Estimated by a model fitted to DFT

crystal  space group  case  theory  remark  result
rock-salt MgO  -  interstitial Mn atoms, q = 0  ML-predicted r2SCAN  -  activation energy for migration 0.24 eV
AlN  P63mc  Sb migration by the interstitial mechanism, wurtzite, charge 0  ML-HSE06  -  rate-limiting migration barrier 1.02 eV
baddeleyite (ZrO2)  -  Ga_Zr-O_i complex  ML-predicted HSE06  shallow levels aren't counted  transition level above valence band (+1/0) 1.39 eV
C  Fd-3m  first-neighbour pair formed by As at a site normally held by C and Sc on the C sublattice  ML-HSE06  shallow levels aren't counted  transition level above valence band (+1/0) 1.69 eV
zinc-blende GaAs  -  Zn-on-Ga substitution in the first coordination shell of Ca at a site normally held by Ga  surrogate HSE06  -  Fermi-level-dependent binding energy at mid-gap -0.29 eV
4H-SiC  -  N_Si-Sn_Si complex  ML-predicted HSE06  -  binding energy (positive if they attract) (between neutral defects) 0.31 eV
cubic InP  F-43m  Ga on P's site next to a vacancy of P  ML-HSE06  shallow levels aren't counted  +2/+1 transition level relative to the CBM (downward) 1.02 eV
diamond cubic Si  Fd-3m  nearest-neighbour configuration of the Co interstitial and Fe at an interstitial site  ML-predicted HSE06  -  binding energy (positive if they attract) (between neutral defects) 0.34 eV
hexagonal La2O3  P-3m1  complex of Cl in place of one O atom and Sr in place of one La atom  ML-predicted HSE06  -  binding energy for all-neutral constituents 4.89 eV
monoclinic HfO2  -  Al on the Hf site paired with a Cu_i interstitial  ML-estimated HSE06  -  binding energy (positive if they attract) (Fermi level at the conduction band's bottom) 0.47 eV
hexagonal BN  -  Cd in place of one B atom paired with Y at a B site  surrogate HSE06  -  binding energy when E_F lies at the valence band's top 0.88 eV
rutile GeO2  -  Al on the Ge sublattice paired with substitutional Ba on the Ge site at nearest-neighbour distance  estimated HSE06  shallow levels aren't counted  0/-1 thermodynamic level (from VBM) 1.02 eV
CaF2  Fm-3m  migration of interstitial Pd, fluorite-type, charge +1  surrogate r2SCAN  -  migration enthalpy 1.66 eV
α-quartz SiO2  P3221  Se on O's site next to interstitial F  ML-predicted HSE06  -  neutral binding energy 1.9 eV
tetragonal rutile SnO2  -  nearest-neighbor pair of Li substituting for Sn and substitutional In on the Sn sublattice  surrogate HSE06  -  reaction energy gain for In_Sn(0) + Li_Sn(+1) → In_Sn–Li_Sn(+1) 1.27 eV
ZnO  P63mc  C migration by the vacancy mechanism, wurtzite, on Zn's site, paired with a vacancy of Zn, charge 0  surrogate r2SCAN  -  kinetic barrier to long-range diffusion 2.71 eV
wurtzite GaN  -  nearest-neighbour pair of the Sr_Ga substitutional defect and the N monovacancy  ML-estimated HSE06  shallow levels aren't counted  transition level above valence band (+2/0) 1.04 eV
β-Ga2O3  -  1NN complex of C on the O sublattice with Mo on the Ga sublattice  surrogate HSE06  shallow levels aren't counted  thermodynamic charge transition level (0/-1) from the valence band 3.49 eV
crystalline InGaZnO4, with Ga and Zn ordered in rows  -  B_Zn-Sn_Ga complex  ML-HSE06  -  binding energy (positive if they attract) (Fermi level at the conduction band's bottom) -0.2 eV
2H-MoS2  P63/mmc  B on Mo's site next to O on S's site  ML-HSE06  shallow levels aren't counted  (-1/-2) level measured from the valence band maximum 0.7 eV
bixbyite In2O3  Ia-3  interstitial Cl next to interstitial vanadium (V, which isn't a vacancy)  estimated HSE06 hybrid DFT  -  binding energy (positive if they attract) (Cl_i(+1) + vanadium_i(+2) → Cl_i–vanadium_i(+3)) -0.38 eV
Ge  -  substitutional Sn next to vanadium in an interstitial position  surrogate HSE06  -  pairing energy ((Sn_Ge-vanadium_i) (q = +2) formed from Sn_Ge (q = 0) + vanadium_i (q = +2), energy cost of separating the pair) 0.09 eV
zinc-blende GaSb  -  Na_Ga substitution paired with Ti in place of one Ga atom  estimated HSE06  -  pair binding energy (Na_Ga(-2) + Ti_Ga(+1) → Na_Ga–Ti_Ga(-1)) 0.5 eV
bixbyite Y2O3  -  Cl_i^-1  surrogate HSE06  -  migration barrier 1.54 eV